formula	theory	remark	electron barrier from the first layer into the second [eV]
junction between InGaAs (In content 50%) and AlGaAs (Al content 93.75%), (001) orientation, at the in-plane lattice constant of In$_{0.46}$Al$_{0.54}$As	ML-HSE06 with spin–orbit coupling	this method failed a lab check	0.60